| Compound | Functional | Remark | Predicted Tauc gap [eV] |
|---|---|---|---|
| Ta$_2$O$_5$–La$_2$O$_3$ glass (72 mol% Ta$_2$O$_5$, 28 mol% La$_2$O$_3$) | ML-r²SCAN with HSE06's shift | a learned potential made the glass; this method failed a lab check | 4.85 |
| ZnO–TiO$_2$–TeO$_2$–Al$_2$O$_3$ glass (68 mol% ZnO, 15.5 mol% TiO$_2$, 13.4 mol% TeO$_2$, 3.1 mol% Al$_2$O$_3$) | ML-r²SCAN with HSE06's shift | a learned potential made the glass; this method failed a lab check | 3.58 |
| ZrO$_2$–BaO–GeO$_2$–HfO$_2$ glass (43 mol% ZrO$_2$, 29 mol% BaO, 20 mol% GeO$_2$, 8 mol% HfO$_2$) | ML-r²SCAN with HSE06's shift | a learned potential made the glass; this method failed a lab check | 5.33 |
| La$_2$O$_3$–Y$_2$O$_3$–HfO$_2$–SiO$_2$ glass (50.4 mol% La$_2$O$_3$, 12.2 mol% Y$_2$O$_3$, 24.4 mol% HfO$_2$, 13 mol% SiO$_2$) | ML-r²SCAN with HSE06's shift | a learned potential made the glass; this method failed a lab check | 5.29 |
| Al$_2$O$_3$–Li$_2$O–SiO$_2$ glass (33.1 mol% Al$_2$O$_3$, 28.2 mol% Li$_2$O, 38.7 mol% SiO$_2$) | ML-r²SCAN with HSE06's shift | a learned potential made the glass; this method failed a lab check | 6.01 |
| Ge$_{52}$S$_{20}$In$_{14}$Sb$_{14}$ glass | ML-r²SCAN with HSE06's shift | a learned potential made the glass; this method failed a lab check | 0.31 |
| Se$_{38}$Si$_{33}$Ge$_{29}$ glass | ML-r²SCAN with HSE06's shift | a learned potential made the glass; this method failed a lab check | 1.12 |
| Se$_{63}$Te$_{21}$Sb$_{16}$ glass | ML-r²SCAN with HSE06's shift | a learned potential made the glass; this method failed a lab check | 0.92 |
| TeO$_2$–Nb$_2$O$_5$–WO$_3$ glass (64.8 mol% TeO$_2$, 13.6 mol% Nb$_2$O$_5$, 21.6 mol% WO$_3$) | ML-r²SCAN with HSE06's shift | a learned potential made the glass; this method failed a lab check | 3.60 |
| amorphous Sn47W19Na18Zn16 oxide | ML-r²SCAN with HSE06's shift | a learned potential made the glass; this method failed a lab check | 3.50 |
| Si$_{53}$Ge$_{47}$ glass | ML-r²SCAN with HSE06's shift | a learned potential made the glass; this method failed a lab check | 1.01 |
| B$_2$O$_3$–SiO$_2$–Al$_2$O$_3$ glass (40.3 mol% B$_2$O$_3$, 45 mol% SiO$_2$, 14.7 mol% Al$_2$O$_3$) | ML-r²SCAN with HSE06's shift | a learned potential made the glass; this method failed a lab check | 7.45 |
| amorphous HfSiZrLaOxNy (Hf:Si:Zr:La = 51:30:14:5, O:N = 63:37) | ML-r²SCAN with HSE06's shift | a learned potential made the glass; this method failed a lab check | 3.74 |
| amorphous Mg90Hf6Si4 oxide | ML-r²SCAN with HSE06's shift | a learned potential made the glass; this method failed a lab check | 4.63 |
| Se$_{47}$Te$_{30}$Ge$_{17}$Sb$_6$ glass | ML-r²SCAN with HSE06's shift | a learned potential made the glass; this method failed a lab check | 1.09 |
| La$_{0.54}$Al$_{0.46}$O$_{0.83}$N$_{0.45}$ glass | ML-r²SCAN with HSE06's shift | a learned potential made the glass; this method failed a lab check | 3.52 |